Zn2Te11Mo2O41 (Pm) was studied in ML-r²SCAN, where its energy spacing of the two uppermost valence bands equals 0.012 eV.
Cr4Co8Au3Sn (R-3m) was studied in ML-r²SCAN, where its DOS spin polarization at E_F equals 11 %.